Estimates for ideal, clean interfaces

TiSi2 (021) [Cmcm] grown on Nb (110)
functional: surrogate r²SCAN+rVV10
ideal work of separation (W_sep): 3.87 J/m^2

Pt (111) grown on PtCoO2 (01-12)
functional: surrogate r²SCAN+rVV10
ideal work of separation (W_sep): 2.37 J/m^2

NbB2 (11-20) grown on InPO4 (011)
functional: surrogate r²SCAN+rVV10
remark: this method failed a lab check: work of separation
ideal work of separation (W_sep): 1.47 J/m^2

V3Sn (111) grown on Ti2Se (110)
functional: surrogate r²SCAN+rVV10
ideal work of separation (W_sep): 3.95 J/m^2